Estimates for ideal, clean interfaces

Task: estimate the surrogate r2SCAN+rVV10 result for Fm-3m Ni(100) on Pnma Ca2Sn(100) (remark: this method failed a lab check: work of separation).
Answer: work of separation 2.01 J/m²